SiB in Cmcm, (111) slab by ML-DFT-PBEsol → surface energy per unit area 1.46 J/m²
Cu2Ga3Al in P-4m2 by ML-DFT-r2SCAN → K_0 98 GPa
FeS2(100) (Pa-3) on CsCl(110) (Pm-3m) by ML-r2SCAN+rVV10 (remark: this method failed a lab check) → work of interfacial separation 0.35 J/m²
β-(Al0.75Ga0.25)2O3/β-AlGaO3 interface, (010) orientation, at the in-plane lattice constant of β-Ga2O3 by an ML model of a dielectric-dependent hybrid + spin-orbit coupling (remark: this method failed a lab check) → conduction-band offset (β-AlGaO3 minus β-Al1.5Ga0.5O3) -0.38 eV
Mg9Al2P8 in C2221, (010) slab by ML-DFT-r2SCAN → surface energy per unit area 0.80 J/m²
CaIr in P63/mmc by ML-DFT-r2SCAN → plasma energy ħω_p 4.93 eV
Ti2Ta in I4/mmm, (114) slab by ML-DFT-r2SCAN → work function Φ 3.81 eV
Mn3Sb(AsO4)4 in Pm by ML-r2SCAN+U → effective hole mass 3.15 m₀